ML-DFT (r2SCAN) predicts that the (101) surface of GdHgAg2 (space group Cmcm) has a work function Φ of 3.76 eV. ML-r2SCAN+rVV10 predicts that CaTiO$_{3}$(001) covered by Nb$_{3}$Te(110), fit 2 (remark: this method failed a lab check) has an interface separation energy of 2.36 J/m².